Machine-learning estimates, not calculations

Within estimated HSE, carbon-vacancy-assisted migration of carbon-site niobium in 3C-SiC [F-43m] (neutral charge state) is found to have a migration barrier of 4.88 eV.

A lutetium–hydrogen defect pair (Lu_Sc–Hᵢ) in C-type Sc₂O₃ was studied in ML-estimated HSE (remark: shallow levels aren't counted), where its Ec − ε(+1/-1) equals 1.95 eV.

Within surrogate HSE, nitrogen-vacancy-assisted migration of nitrogen-site bromine in zincblende BN [F-43m] (1- charge state) is found to have a migration barrier of 6.34 eV.

A carbon–germanium defect pair (C_O–Ge_Ti) in rutile (TiO₂) was studied in estimated HSE (remark: shallow levels aren't counted), where its ε(+4/+2) − Ev equals 2.64 eV.

Within surrogate HSE, Sc on Ga's site next to interstitial Fe in wurtzite GaN [P63mc] is found to have an Eb (Sc_Ga× + Feᵢ•• ⇌ (Sc_Ga-Feᵢ)••, isolated defects minus complex) of 0.28 eV.

Oxygen-vacancy-assisted migration of oxygen-site nitrogen in polar orthorhombic HfO₂ [Pca2₁] (neutral charge state) was studied in surrogate r²SCAN, where its migration barrier equals 2.02 eV.

Within ML-HSE, a nitrogen–nitrogen defect pair (Nᵢ–Nᵢ) in diamond (C) (remark: shallow levels aren't counted) is found to have an ε(+1/0) − Ev of 1.05 eV.

Within ML-estimated HSE, a hafnium–tellurium defect pair (Hf_Ga–Te_Sb) in zincblende GaSb is found to have an Eb (Fermi level at the conduction band minimum, isolated defects minus complex) of 0.19 eV.